Task: estimate the ML-r²SCAN+U result for CuBe$_{4}$O$_{5}$ (P$\bar{4}$m2).
Answer: Young's modulus 283 GPa

Task: estimate the ML-r²SCAN+U result for V$_{7}$Cu$_{8}$SnO$_{21}$ (P1).
Answer: Young's modulus 141 GPa

Q: What does ML-r²SCAN give for AsV3O9 (C2/c)?
A: The Young's modulus is 28 GPa.

Task: estimate the ML-r²SCAN+U result for Sn$_{2}$CoThO$_{6}$ (P4/mmm).
Answer: Young's modulus 168 GPa